Estimates from a network trained on simulations

Crystal & Symmetry & Case & Theory & Remark & Result \\
\hline
GeSe(100) (Pnma) with a SrCuAs(0001) (P6₃/mmc) overlayer & - & - & ML-r²SCAN+rVV10 with HSE06 band edges & - & valence band lineup (film measured from the substrate) 1.3 eV \\
LaGaZrO5 & C2/c & - & ML-DFT (r2SCAN) & - & shear modulus μ 53 GPa \\
Rb3Nb2I9 & P63/mmc & - & ML-r²SCAN+rVV10 & - & effective mass of electrons 4 m₀ \\
amorphous germanium-silicon-sulfur (31 at.% Ge, 43 at.% Si and 26 at.% S) & - & - & ML-r²SCAN+rVV10 & a learned potential made the glass & mass density (ρ) 3.3 g/cm^3 \\
strontium cobalt phosphide (SrCo₂P₂) & No. 139 & (101) slab & ML-BEEF-vdW, on RPBE's structures & - & H adsorption energy (BEEF-vdW) -0.2 eV \\
junction between AlGaN (Al fraction 0.3125) and In₀.₀₆₂₅Al₀.₆₂₅Ga₀.₃₁₂₅N, coherently strained to (101̄0)-oriented GaN & - & - & ML-HSE06 with spin–orbit coupling & this method failed a lab check & valence band lineup (first layer measured from the second layer) 0.1 eV \\
lithium lead neptunium oxide (Li₂PbNpO₆) & No. 146 & (101̄4) slab, from the bulk band edges & ML-DFT (r2SCAN) & - & ionization potential 6.8 eV \\
SnHg₂GeP₄ & No. 82 & - & ML-r²SCANh & - & static dielectric constant κ 18 \\
Sr0.5Pb0.5SnO3/PbHfO3 on SrZr0.75Ti0.25O3(001) & - & - & an ML model of a dielectric-dependent hybrid with spin–orbit coupling & this method failed a lab check & valence band lineup (first layer measured from the second layer) -0.4 eV \\
Sr3Cr4Sb4 & Pmmm & - & ML-r²SCAN+rVV10 & - & plasma frequency 1.8 eV \\
Nb(110)/ML MoSSe (S side down) contact & - & - & ML-r²SCAN+rVV10 with HSE06 band edges & this method failed a lab check & electron Schottky barrier 0.7 eV \\
junction between Ba₀.₅Sr₀.₅Sn₀.₂₅Ge₀.₇₅O₃ and LaAl₀.₅Sc₀.₅O₃, coherently strained to (001)-oriented PbTiO₃ & - & - & an ML model of a dielectric-dependent hybrid with spin–orbit coupling & this method failed a lab check & conduction band lineup (second layer measured from the first layer) 3.9 eV \\
amorphous Sc₀.₆Al₀.₄O₁.₅ in contact with SiGe & - & - & ML-r²SCAN with hybrid band edges & a learned potential made the glass; this method failed a lab check & conduction band lineup (insulator measured from the semiconductor) 2.2 eV \\
C₄₀H₂₄CuN₆O₆ & No. 2 & (11̄0) slab, from the bulk band edges & ML-DFT (r2SCAN) & - & ionization potential 5.4 eV \\
zirconium lanthanum germanide (ZrLaGe₄) & No. 119 & - & ML-DFT (r2SCAN) & - & intrinsic resistivity at 300 K 32 μΩ·cm \\
interface between Si₃Zr and amorphous HfO₂ & - & - & ML-DFT (r2SCAN) & a learned potential made the glass & unrelaxed W_sep 1.8 J/m^2 \\
a-Ta₁₉.₅Zn₁₅.₉O₆₄.₆ & - & - & ML-r²SCAN+rVV10 & a learned potential made the glass & E 93 GPa \\
LiGa(111) (Fd3̄m)/HfO₂(111̄) (P2₁/c) junction & - & - & ML-r²SCAN+rVV10 & this method failed a lab check & ideal work of separation (W_sep) 0.9 J/m^2 \\
neodymium thorium hydride (Nd₂ThH₆) & No. 26 & - & ML-DFT (r2SCAN) & - & ΔEf -0.6 eV per atom \\
Sb₃Te₇ & No. 5 & - & ML-r²SCAN+rVV10 & - & shear modulus μ 11 GPa \\
a-GeAs₃Sb₆ & - & - & ML-r²SCAN+rVV10 & a learned potential made the glass & formation energy 0.1 eV per atom \\
Ru(0001) on SrSnO3(001) (orthorhombic perovskite structure) & - & - & ML-r²SCAN+rVV10 & this method failed a lab check & separation work 2.2 J/m^2 \\
Na3Zn2PdO6 & C2/m & - & ML-DFT (PBEsol) & - & bulk modulus K 109 GPa \\
ordered BaSe₀.₈S₀.₂ & No. 71 & La_Ba center & ML-r²SCAN+rVV10 with HSE06 band edges & further charges may be stable & donor level (0/+1) above Ev 2.8 eV \\
junction between InAsSb (Sb fraction 0.375) and In₀.₅Al₀.₂₅Ga₀.₂₅As, coherently strained to (001)-oriented InP & - & - & ML-HSE06 with spin–orbit coupling & this method failed a lab check & valence band lineup (first layer measured from the second layer) 0.8 eV \\
FeGe deposited on β-Ga₂O₃(001) & - & - & ML-r²SCAN with HSE06 band edges & this method failed a lab check & electron Schottky barrier 0.8 eV \\
a-Si₁₉.₅Sn₉.₉Al₃.₂Y₂.₈O₅₈.₁N₆.₅ & - & - & ML-DFT (r2SCAN) & a learned potential made the glass & static dielectric constant 9 \\
VH₂(111) (Fm3̄m)/V₃B₂(100) (P4/mbm) junction & - & - & ML-r²SCAN+rVV10 & this method failed a lab check & ideal work of separation (W_sep) 3.7 J/m^2 \\
Cr₂YSbO₈ & No. 4 & - & ML-r²SCAN+U & - & mh 5 m₀ \\
Sc-Cu compound Sc₅Cu₂ & No. 139 & - & ML-DFT (r2SCAN) & - & plasma frequency 2.4 eV \\
Na3SbSe4 & I-42m & - & ML-HSE06 with spin–orbit coupling & - & mh 1.4 m₀ \\
SrCaZrTe4 & P2/m & - & ML-DFT (r2SCAN) & - & shear modulus μ 19 GPa \\